Estimated by a model fitted to DFT

With ML-HSE06, we obtain for P on Zr's site next to interstitial Be in monoclinic ZrO2 in P21/c an E$_{bind}$ (positive means attraction) for E$_F$ at the CBM of 2.06 eV. Calculations on Cu on Si's site next to interstitial Mn in diamond cubic Si in Fd-3m with ML-HSE06 (remark: shallow levels aren't counted) yield a (0/−1) CTL above the VBM of 1 eV. With ML-estimated HSE06, we obtain for the Hf$_{Ti}$–Mg$_{Ti}$ center in rutile TiO$_2$ in P4$_2$/mnm an E$_{bind}$ (positive means attraction) for neutral defects of 0.05 eV. Calculations on the Cl$_{O}$–Ge$_{Al}$ center in alpha-Al$_2$O$_3$ with ML-estimated HSE06 yield an E$_{bind}$ (positive means attraction) for Cl$_{O}^{+1}$ + Ge$_{Al}^{+1}$ ⇌ (Cl$_{O}$–Ge$_{Al}$)$^{+2}$ of -0.36 eV. With surrogate HSE06, we obtain for the Ca$_{Hf}$–Ca$_{Hf}$ center in monoclinic HfO$_2$ in P2$_1$/c an E$_{bind}$ (positive means attraction) for Ca$_{Hf}^{-2}$ + Ca$_{Hf}^{-2}$ ⇌ (Ca$_{Hf}$–Ca$_{Hf}$)$^{-4}$ of -0.78 eV. With ML-predicted HSE06, we obtain for the Mn$_{i}$–O$_{i}$ center in 4H-SiC an E$_{bind}$ (positive means attraction) for Mn$_{i}^{+1}$ + O$_{i}^{0}$ ⇌ (Mn$_{i}$–O$_{i}$)$^{+1}$ of 1.69 eV. Calculations on the Li$_{Ga}$–Vac$_{Ga}$ center in cubic GaAs with ML-predicted HSE06 (remark: shallow levels aren't counted) yield a (−2/−3) CTL above the VBM of 0.84 eV. Calculations on the C$_{O}$–O$_{i}$ center in monoclinic Ga$_2$O$_3$ with estimated HSE06 (remark: shallow levels aren't counted) yield a (+2/0) CTL below the CBM of 1.14 eV.